Estimates for ideal, clean interfaces

We ran ML-estimated r2SCAN+rVV10 on Nb-terminated Nb₂AlC(0001) (211 MAX structure) covered by Sb(0001) (remark: this method has passed no lab check, and failed one on pairs that react) and found that its interfacial work of separation is 2.2 J m-2.
When CaH₂(011) covered by Yb(111) is calculated with ML-estimated r2SCAN+rVV10 (remark: this method failed a lab check: work of separation), the interfacial work of separation is 1.1 J m-2.
We ran ML-estimated r2SCAN+rVV10 on P63/mmc Mg(0001) on R-3c Zr3O(0001) and found that its interfacial work of separation is 2.5 J m-2.
We ran ML-estimated r2SCAN+rVV10 on Ca₂PI(0001) covered by Au(110) (remark: this method failed a lab check: work of separation) and found that its interfacial work of separation is 0.4 J m-2.